# Values estimated by a neural network for known or invented materials (not first-principles results)

Al3Rh2NiY3 [P-62m], Rh and Al on each other's sites, charge: 0; ML-r2SCAN; site-exchange energy for two neighboring atoms: 1.31 eV
LiTaS3 [Cmcm], Li and Ta on each other's sites, charge: 0; ML-r2SCAN; site-exchange energy for two neighboring atoms: 2.62 eV